A fitted model's guesses for known or invented materials (not calculations)

According to ML-r2SCAN+rVV10, CuPd(110) on LaAlO₃(101̄4) (remark: this method failed a lab check) has a W_sep of 1.38 J m-2.
At the ML-r2SCAN with HSE06's shift level, non-crystalline Si₀.₈₈Ca₀.₁₂O₁.₇₄N₀.₀₉ (remark: a learned potential made the glass; this method failed a lab check) shows a predicted Tauc-plot optical bandgap of 6.58 eV.
According to ML-HSE06 + spin-orbit coupling, the interface of InAs with AlGaAs (Al content 87.5%), strained to InP (001) (remark: this method failed a lab check) has a conduction band step from InAs to Al₀.₈₇₅Ga₀.₁₂₅As of 0.84 eV.
At the ML-HSEsol level, silver rhodium hydride (AgRh₃H) (P1) shows a predicted E_gap of 0.00 eV.
At the ML-r2SCAN with HSE06's shift level, non-crystalline TiO₂–Al₂O₃ (74.2 mol% TiO₂, 25.8 mol% Al₂O₃) (remark: a learned potential made the glass; this method failed a lab check) shows a predicted Tauc-plot optical bandgap of 4.14 eV.
At the ML-HSE06 level, C5H7BClNO2 (Pc) shows a predicted E_gap of 4.61 eV.
According to ML-r²SCAN, a-Au₆₁Ga₂₈Co₁₁ (remark: a learned potential made the glass; the modulus is about 15% above a fully relaxed glass's) has a Young's modulus of 71 GPa.
At the ML-r2SCAN+rVV10 level, non-crystalline Ta₂O₅-Nb₂O₅ (molar ratio 91:9) (remark: a learned potential made the glass) shows a dens. of 7.16 g/cm^3.
At the ML-r²SCAN level, calcium rhodium germanide (CaRhGe₃) (Fm3̄) shows an ω_p of 3.65 eV.
At the ML-r²SCAN level, yttrium mercury aluminum sulfide (Y₃HgAlS₇) (P6₃) shows a high-frequency dielectric constant of 6.70.
At the ML-r²SCAN level, the (01-12) surface of Na3CuP3BiO12 (R3) shows a surface energy σ of 0.51 J m-2.
According to ML-HSE06, the (100) surface of zirconium titanium oxide (ZrTiO₄) (I4₁md) (from the bulk band edges) has an ionization energy of 8.26 eV.